Estimates for ideal, clean interfaces

According to ML-estimated r2SCAN+rVV10, cubic ScPt(110) grown on ε-Cu₁₅Si₄(110) has a W_sep of 3.1 J/m2.

According to ML-estimated r2SCAN+rVV10, Ir(111) on B-ended Ta2B(001) (CuAl2 structure) (remark: this method has passed no lab check, and failed one on pairs that react) has a W_sep of 5.2 J/m2.

According to ML-estimated r2SCAN+rVV10, cubic Pd₃Sn(100) grown on antiperovskite Ti₃AlN(100) has a W_sep of 4.8 J/m2.

At the ML-estimated r2SCAN+rVV10 level, P42/mnm MoO2(101) on F-43m ErNiSb(110) (remark: this method failed a lab check: work of separation) shows a W_sep of 2.1 J/m2.

At the ML-estimated r2SCAN+rVV10 level, 6H SiC(0001)B on R-3m LiRhO2(0001) shows a W_sep of 2.1 J/m2.

According to ML-estimated r2SCAN+rVV10, P-421c Pd4Se(100) on P-3m1 CaZn2As2(10-11) (remark: this method failed a lab check: work of separation) has a W_sep of 1.9 J/m2.

At the ML-estimated r2SCAN+rVV10 level, L-Mg₂NF(001) grown on cubic cesium bromide (110) shows a W_sep of 0.4 J/m2.

According to ML-estimated r2SCAN+rVV10, cubic ruthenium aluminide (110) grown on rhombohedral bismuth triiodide (011̄2) (remark: this method failed a lab check: work of separation) has a W_sep of 1.3 J/m2.